Estimates, from a fitted model

# ML-estimated in-plane lattice constant [ångströms]; ML-estimated CTE [10⁻⁶/K]; ML-estimated incompressibility [GPa]; ML-estimated highest phonon frequency [cm⁻¹]
LiV2H8P2S14 (I4/m) | 10.34 21 16.3 1934
Co20.94Nb0.06B6Sb2 (Fm-3m) | 10.61 12 211 582
AgSmS2 (silver samarium sulfide) (R-3m) | 4.511 14 64 267
HfAl1.82Fe0.18 (P63/mmc) | 6.017 11 127 408
Al2NiS4 (aluminum nickel sulfide) (Fd-3m) | 8.12 11 74 482
Ge3SeV5 (P6_3/mcm) | 7.73 13 127 349
CeS3 (cerium sulfide) (R-3) | 7.66 12 55 450
Cu2Te3 (R-3m) | 5.176 16 44.6 192
LiMgO (lithium magnesium oxide) (I4/mmm) | 3.384 23 72 563
Mg2HoTaO6 (magnesium holmium tantalum oxide) (Fm-3m) | 6.52 8 160 817
BaNd2CuSe5 (P4/mbm) | 8.94 15 55 213
Nb3Co0.2Zr0.8 (Pm-3n) | 6.278 7.9 156 252
intermetallic Hf0.2Sc0.8Al3 (Pm-3m) | 4.315 15 93 346
HoPPt (P-6m2) | 4.190 11 137 291
CsTi2NdO6 (cesium titanium neodymium oxide) (P4mm) | 3.989 11 105 805
intermetallic Yb0.2Tm0.8 (R-3m) | 5.532 17 30.7 131
H4WBr2O3 (P3_221) | 6.68 24 17.5 2925
CaCo3Rh4O12 (calcium cobalt rhodium oxide) (Im-3) | 7.12 10 217 664
Na7BaSc2B15O30 (R32) | 12.93 16 46.1 1468
O5Ag2 (P4/mbm) | 6.81 15 47.6 877
Pr2Co7Si3 (praseodymium cobalt silicide) (P6/mmm) | 5.719 11 133 371
CaMgCuCl4 (P213) | 9.06 18 35.5 344
TmAg4P12 (thulium silver phosphide) (Im-3) | 8.54 11 75 491
NdAg0.0424Cu1.0176As2 (neodymium silver copper arsenide) (P4/nmm) | 3.997 14 90 210
Ba5Ga8Zn4O21 (I4/m) | 8.99 10 97 781
intermetallic PtNiAl (P6_3/mmc) | 4.216 12 203 348
intermetallic YRu3 (Pm-3m) | 4.153 9 181 244
VFeCo2O6 (R-3) | 6.42 9 141 787
Mn3CoN0.555O0.185 (Pm-3m) | 3.972 14 142 575
Sr2CoO2Cr0.2Cu1.78S2 (I4/mmm) | 3.966 15 78 565
InSrCaO4 (indium strontium calcium oxide) (I4/mmm) | 4.096 11 112 651
Ga3NP2 (F-43m) | 5.292 5.5 112 545